ML estimates for materials that may not exist:

Q: What does ML-r2SCAN+rVV10 give for the CoSi2(111)–PdS2 monolayer interface?
A: The unrelaxed work of separation W_sep is 1.14 J/m².

Task: estimate the ML-r2SCAN+rVV10 result for the Sn(101)–Sb2Te3 monolayer interface.
Answer: unrelaxed work of separation W_sep 0.44 J/m²

Task: estimate the ML-r2SCAN+rVV10 result for the Mo(110)–Sb2Te3 monolayer interface.
Answer: unrelaxed work of separation W_sep 2.92 J/m²

Q: What does ML-r2SCAN+rVV10 give for the TiTe2–HfS2 monolayer interface?
A: The unrelaxed work of separation W_sep is 0.25 J/m².

Q: What does ML-r2SCAN+rVV10 give for the Tl(0001)–SnSe2 monolayer interface?
A: The unrelaxed work of separation W_sep is 0.75 J/m².

Task: estimate the ML-r2SCAN+rVV10 result for the ZrN(100)–InSe monolayer interface.
Answer: unrelaxed work of separation W_sep 1.70 J/m²

Q: What does ML-r2SCAN+rVV10 give for the ZrN(100)–arsenene monolayer interface?
A: The unrelaxed work of separation W_sep is 1.34 J/m².

Task: estimate the ML-r2SCAN+rVV10 result for the Au(111)–ZrSe2 monolayer interface.
Answer: unrelaxed work of separation W_sep 0.65 J/m²